Surrogate-model predictions

The Hᵢ-Feᵢ complex in 4H-silicon carbide was studied in ML-HSE06 (remark: shallow levels aren't counted), where its (0/−) level relative to the valence band maximum equals 2.97 eV.
Fe on Al's site next to a vacancy of O in α-Al2O3 in R-3c was studied in ML-HSE06, where its Eb (> 0 is attractive) for neutral defects equals 1.69 eV.
The Mn(Hf)-Cd(Hf) complex in hafnia in Pca2₁ was studied in ML-predicted HSE06 (remark: shallow levels aren't counted), where its (3−/4−) level's depth below the conduction band minimum equals 2.57 eV.
Within ML-predicted HSE06, the Sc(Si)-C(Si) complex in low quartz (silicon dioxide) is found to have an Eb (> 0 is attractive) for neutral defects of 1.47 eV.
The Pd(Si)-Ga(Si) complex in diamond cubic silicon in Fd-3m was studied in ML-estimated HSE06, where its Eb (> 0 is attractive) for Ga(Si)⁻ + Pd(Si)⁰ -> (Ga(Si)–Pd(Si))⁻ equals 0.38 eV.
The Ti(Hf)-Ge(Zr) complex in ordered Hf₀.₅Zr₀.₅O₂ in Pc (compositionally ordered alloy) was studied in ML-estimated HSE06 (remark: shallow levels aren't counted), where its (3−/4−) level relative to the valence band maximum equals 5.35 eV.
Within ML-predicted r²SCAN, migration of the In(Zr)–v(Zr) pair in tetragonal zirconium dioxide (-5 charge state) is found to have a migration barrier of 2.7 eV.
Within ML-predicted HSE06, W on Ga's site next to Zn on Ga's site in wurtzite GaN in P63mc is found to have an Eb (> 0 is attractive) for W(Ga)³⁺ + Zn(Ga)⁻ -> (W(Ga)–Zn(Ga))²⁺ of 1.42 eV.